{"formula": "(111)-oriented Sn2Nb3 surface", "sg": "P4/mbm", "xc": "ML-r²SCAN", "work function [eV]": 4.31}
{"formula": "Mg4P2Se", "sg": "Fd-3m", "xc": "ML-HSE", "estimated band gap [eV]": 2.39}
{"formula": "Be(BH4)F", "sg": "Cmc21", "xc": "ML-r²SCAN+rVV10", "shear modulus [GPa]": 10.2}
{"formula": "Al (111) contact to monolayer SnS2", "xc": "ML-r²SCAN+rVV10", "unrelaxed work of separation [J/m²]": 6.66}